strontium lanthanum fluoride SrLa$_2$F$_8$ (C2/m, #12); ML-r²SCAN; predicted band gap: 7.20 eV
C$_7$H$_7$N$_5$S (C2/c, #15); ML-r²SCAN; orientation-averaged linear expansion coefficient α(300 K): 23.1 ppm/°C
Cu3Au(111) on PbWO4(001) (scheelite structure); ML-r2SCAN+rVV10 with HSE06 band edges; electron injection barrier: 1.45 eV
scandium zirconium fluoride ScZr$_3$F$_{15}$ (R-3c, #167); ML-r²SCAN; static dielectric constant κ: 10.4
Y4C2Cl5 (Immm); ML-r²SCAN; compression modulus: 41.8 GPa
cobalt gallium boride Co$_2$GaB (C2/c, #15), (110) slab; ML-r2SCAN+rVV10; E$_{surf}$: 2.18 J m-2
yttrium zinc gallium phosphide Y$_8$Zn$_8$GaP$_2$ (Pnma, #62), (120) slab; ML-r²SCAN; electron work function: 3.39 eV
a-Se-Ge-S-P (27 at.% Ge, 17 at.% S and 16 at.% P, balance Se); ML-r2SCAN with HSE06's shift (remark: a learned potential made the glass; this method failed a lab check); predicted Tauc gap: 1.57 eV